Machine-learning estimates, not calculations

{"compound": "wurtzite AlN", "space_group": "P63mc", "system": "Ca on Al's site next to Mo on Al's site", "method": "estimated DFT-HSE06", "Eb (> 0 is attractive) for neutral defects [eV]": 3.05}